Predictions of a model fitted to DFT for possibly hypothetical materials:

When a P atom occupying a S lattice site (P_S) in Be2MgS3 (space group #36) is calculated with an ML model of the study of a defect (r2SCAN, against HSE06's band edges) (remark: further charges may be stable), the defect's formation energy in mid-gap, under the growth that favours it is 0.8 eV.
When tetragonal Ni3P(110) on a monoclinic HfO2(10-1) substrate is calculated with ML-r2SCAN+rVV10 with HSE06 band edges (remark: this method failed a lab check), the electron barrier is 2.3 eV.
We ran ML-r2SCAN meta-GGA on dysprosium niobate (DyNbO4) (space group #15) and found that its hole mass is 2.1 m_e.
We ran ML-r2SCAN meta-GGA on a dilute Ag solute in fcc metallic rhodium and found that its heat of solution from its element is 1.1 eV.
When a Ga atom occupying a Sn lattice site (Ga_Sn) in Sn2BeMgAs4 (space group #82) is calculated with an ML model of the study of a defect (r2SCAN+rVV10, against HSE06's band edges) (remark: further charges may be stable), the defect's formation energy in mid-gap, under the growth that favours it is 0.2 eV.
When Pnnm FeSe2(101) on F-43m AlP(100) is calculated with ML-r2SCAN+rVV10 with HSE06 band edges, the valence offset (film less substrate) is 0.7 eV.
When Na3LuY2As6S18 (space group #1) is calculated with ML-r2SCAN meta-GGA, the electronic permittivity by r2SCAN is 5.3.
When W2LuTlO8 (space group #15) is calculated with ML-r2SCAN meta-GGA, the mean linear thermal expansion at 300 K is 8 ppm/K.
When In2Ag5Ba (space group #71) is calculated with ML-r2SCAN meta-GGA, the plasma frequency is 5.0 eV.
When C16H14N2O3 (space group #2) is calculated with ML-r2SCAN+rVV10, the mean lattice thermal conductivity with one isotope of each element at 300 K by the Boltzmann equation in r2SCAN is 1.6 W/(m K).
We ran an ML model of a learned potential on glassy S0.8Sn0.11Si0.09 and found that its density is 2.3 g/cm³.
When W2UK2O10 (space group #62) is calculated with ML-r2SCAN meta-GGA, the mean electron mass is 15 m_e.